# Estimates from a network trained on simulations for real and hypothetical materials (not simulated directly)

Q: What does ML-DFT (r2SCAN) give for Ag4Pd5 (I4/mmm)?
A: The unscreened plasma frequency is 5.44 eV.

Q: What does ML-DFT (r2SCAN) give for Sc$_{0.92}$Y$_{0.08}$O$_{1.5}$ glass (remark: a learned potential made the glass)?
A: The static relative permittivity is 20.1.